| formula | symmetry | functional | result |
|---|---|---|---|
| ScH | R-3m, No. 166 | ML-r2SCAN+rVV10 | compression modulus 77 GPa |
| GaP3 | P-1, No. 2 | ML-r2SCAN | G 39 GPa |